ML estimates for materials that may not exist (not simulated directly):

With ML-r2SCAN meta-GGA, we obtain for GaInN in I-4m2, No. 119 a ΔE_f of 0.0 eV/atom.

Calculations on PdCu5Al2 in Pbam, No. 55 with ML-r2SCAN meta-GGA yield a ΔE_f of -0.3 eV/atom.